{"compound": "ScBiTe3", "space_group": "Pnma, #62", "system": "point defect Mg_Sc", "method": "ML-r²SCAN+rVV10 with HSE06 band edges", "remark": "further charges may be stable", "acceptor ionization energy (0/-) [eV]": 0.00}
{"compound": "Ca4Al2C2O11", "space_group": "C2, #5", "system": "point defect Va_Ca", "method": "ML-HSE06", "remark": "further charges may be stable", "acceptor ionization energy (0/-) [eV]": 0.76}
{"compound": "vanadium oxyphosphate", "space_group": "P4/n, #85", "system": "point defect Si_V", "method": "ML-r²SCAN+rVV10 with HSE06 band edges", "remark": "further charges may be stable", "acceptor ionization energy (0/-) [eV]": 1.43}
{"compound": "GaThO3", "space_group": "P-31m", "system": "O vacancy", "method": "ML-HSE06", "remark": "further charges may be stable", "acceptor ionization energy (0/-) [eV]": 3.44}
{"compound": "Cd3Te2Se", "space_group": "Cc", "system": "Ni on Cd's site", "method": "ML-r²SCAN+rVV10 with HSE06 band edges", "remark": "further charges may be stable", "acceptor ionization energy (0/-) [eV]": 1.24}
{"compound": "ordered Cd0.5Zn0.5S", "space_group": "Pna21, #33", "system": "point defect As_S", "method": "ML-r²SCAN with HSE06 band edges", "remark": "further charges may be stable", "acceptor ionization energy (0/-) [eV]": 1.18}
{"compound": "Ba2InO3F", "space_group": "P4/nmm", "system": "Pt on In's site", "method": "ML-r²SCAN with HSE06 band edges", "remark": "further charges may be stable", "acceptor ionization energy (0/-) [eV]": 2.43}
{"compound": "Y3MnInS7", "space_group": "P63, #173", "system": "point defect Va_Mn", "method": "ML-r2SCAN", "remark": "further charges may be stable", "acceptor ionization energy (0/-) [eV]": 0.72}
{"compound": "BGO", "space_group": "I-43d, #220", "system": "point defect Sn_Bi", "method": "ML-DD-RSH-CAM", "remark": "further charges may be stable", "acceptor ionization energy (0/-) [eV]": 3.15}
{"compound": "silicon nitride", "space_group": "P63/m, #176", "system": "point defect Al_Si", "method": "ML-r2SCAN", "remark": "further charges may be stable", "acceptor ionization energy (0/-) [eV]": 0.73}
{"compound": "ordered AgIn0.5Ga0.5S2", "space_group": "I-4, #82", "system": "point defect Ge_S", "method": "ML-HSE06", "remark": "further charges may be stable", "acceptor ionization energy (0/-) [eV]": 1.41}
{"compound": "caesium oxalate", "space_group": "P21/c, #14", "system": "point defect Va_C", "method": "ML-r²SCAN with HSE06 band edges", "remark": "further charges may be stable", "acceptor ionization energy (0/-) [eV]": 2.86}
{"compound": "Ba3(BO3)As", "space_group": "P63/mmc, #194", "system": "point defect C_As", "method": "ML-HSE06", "remark": "further charges may be stable", "acceptor ionization energy (0/-) [eV]": 1.36}
{"compound": "magnesium sesquicarbide", "space_group": "C2/m, #12", "system": "point defect Si_C", "method": "ML-r²SCAN with HSE06 band edges", "remark": "further charges may be stable", "acceptor ionization energy (0/-) [eV]": 1.71}
{"compound": "Ba2ZnBiSb", "space_group": "P21/m, #11", "system": "point defect C_Sb", "method": "ML-HSE06", "remark": "further charges may be stable", "acceptor ionization energy (0/-) [eV]": 0.20}
{"compound": "CaYCuTeSe2", "space_group": "Cmcm, #63", "system": "point defect Br_Se", "method": "ML-HSE06", "remark": "further charges may be stable", "acceptor ionization energy (0/-) [eV]": 1.66}
{"compound": "CaWS4", "space_group": "I41/a, #88", "system": "point defect Va_S", "method": "ML-DD-RSH-CAM", "remark": "further charges may be stable", "acceptor ionization energy (0/-) [eV]": 2.43}
{"compound": "stannite Ag2CdSnS4", "system": "point defect Li_Cd", "method": "ML-HSE06", "remark": "further charges may be stable", "acceptor ionization energy (0/-) [eV]": 0.06}
{"compound": "LiNbO3-type magnesium metastannate", "system": "point defect N_O", "method": "ML-HSE06", "remark": "further charges may be stable", "acceptor ionization energy (0/-) [eV]": 2.82}
{"compound": "Ba2Y(CO3)2Cl3", "space_group": "Pbcn", "system": "O vacancy", "method": "ML-r²SCAN with HSE06 band edges", "remark": "further charges may be stable", "acceptor ionization energy (0/-) [eV]": 5.72}
{"compound": "high-barium disilicate", "system": "point defect Na_Ba", "method": "ML-DD-RSH-CAM", "remark": "further charges may be stable", "acceptor ionization energy (0/-) [eV]": 2.76}
{"compound": "silver tetrathiophosphate", "space_group": "Pmn21, #31", "system": "point defect Va_Ag", "method": "ML-r²SCAN with HSE06 band edges", "remark": "further charges may be stable", "acceptor ionization energy (0/-) [eV]": 0.12}
{"compound": "magnesia", "space_group": "Fm-3m, #225", "system": "point defect Al_Mg", "method": "ML-DD-RSH-CAM", "remark": "further charges may be stable", "acceptor ionization energy (0/-) [eV]": 8.30}
{"compound": "Cd2ZnTe2Se", "space_group": "Cmc21, #36", "system": "point defect Li_Cd", "method": "ML-DD-RSH-CAM", "remark": "further charges may be stable", "acceptor ionization energy (0/-) [eV]": 0.07}